About these data: all values are estimated by a machine-learned model of the named method and are neither calculated nor measured. Some random noise has been added.

With the ML-estimated r2SCAN functional, the segregation energy per atom (most stable interface position minus a position inside the semiconductor) for one cobalt atom in an interstitial position at the La$_{0.8}$Si$_{0.2}$O$_{1.6}$/Si(100) interface (remark: an idealized interface; a learned potential made the glass) works out to -0.4 eV.
When $\mathrm{Ca_{Si}}$–$\mathrm{Sn_{Si}}$ in zircon-type ZrSiO$_{4}$ is treated with ML-estimated HSE06, the association energy for neutral defects (positive means attraction) is about 0.8 eV.
The ML-estimated HSE06 functional places the binding energy (positive if they attract) (between neutral defects) for the C–B complex (C_{Si}–B_{Ge}) in zinc-blende Si0.5Ge0.5 (an ordered alloy) at about -0.7 eV.
Note that the ML-estimated r2SCAN work of separation (relaxed, with the impurity staying on whichever surface gives the lower energy) for NiAl(110) on WB(110) with manganese at 8.9 atoms per nm² trapped beneath the film (remark: not checked against measurements) is 3.5 J m-2.
Evaluating the work of separation for the Sn(100)/GaN(10-10) stack with fluorine at an areal density of 12.2 nm^-2 between the layers (remark: not checked against measurements) with ML-estimated r2SCAN gives 1.4 J m-2.
The ML-estimated HSE06 functional places the complex binding energy for neutral defects (positive = bound) for substitutional Nb on the Si site adjacent to substitutional vanadium on the Ge site in zinc-blende GeSi (F-43m, cubic, atomically ordered alloy) at about 1.3 eV.
Note that the ML-estimated HSE06 binding energy (positive if they attract) (between neutral defects) for a complex of the Zn interstitial and the Cu interstitial in 2H-tungsten diselenide (P6_3/mmc) is 0.4 eV.
Our ML-estimated r2SCAN estimate of the work of adhesion (energy per area to part the interface into relaxed surfaces, leaving the impurity where the energy is lower) for the TiN(001)/NaCl(001) boundary decorated with 1.3e15 atoms/cm² of oxygen (remark: not checked against measurements) is 0.2 J m-2.
In the case of a V_{W}-Ag_{W} pair in tungstenite (S2W) (P63/mmc), the complex binding energy (neutral pair from neutral constituents, positive means attraction) from ML-estimated HSE06 is 0.33 eV.
We consider Te on S's site next to interstitial Co in 2H-MoS2 (P63/mmc), for which the ML-estimated HSE06 binding energy (positive if they attract) (between neutral defects) is -0.3 eV.
Applied to interstitial C next to interstitial Mo in diamond cubic Si (Fd-3m), ML-estimated HSE06 gives the association energy (energy released on pairing) for neutral pair from neutral constituents as about 1.4 eV.
The ML-estimated HSE06 functional places the binding energy (positive if they attract) (between neutral defects) for a complex of rhenium on a lattice site and a silver interstitial defect in Si (silicon) at 2.85 eV.
Question: For the gold interstitial sitting between the Cr$_{3}$Si film and the Si(110) surface (remark: an idealized interface), what is the interfacial dopant segregation energy in ML-estimated r2SCAN? Answer: -2.01 eV.
Checked the ML-estimated r2SCAN work of separation after relaxation for Rh(111) on α-cristobalite-type SiO$_{2}$(111) with hydrogen at a coverage of 0.82 ML where the two meet (remark: not checked against measurements) and got about 0.1 J m-2.
Estimated interface segregation energy for gallium substituting for Si at the interface between NbCrN and Si(100) (remark: an idealized interface) (ML-estimated r2SCAN): -0.9 eV.
The ML-estimated r2SCAN number for the interfacial segregation energy (energy at the preferred interface site, taking the semiconductor interior as zero) of substitutional phosphorus on the Si site placed at the Ir$_{2}$Si-on-Si(110) interface (remark: an idealized interface) is about -1.0 eV.
The short answer is that the ML-estimated HSE06 pair binding strength (energy by which the neutral pair lies below its separate neutral constituents) for a single molybdenum atom replacing W directly beside the fluorine adatom in ML WSe$_{2}$ is 1.3 eV.
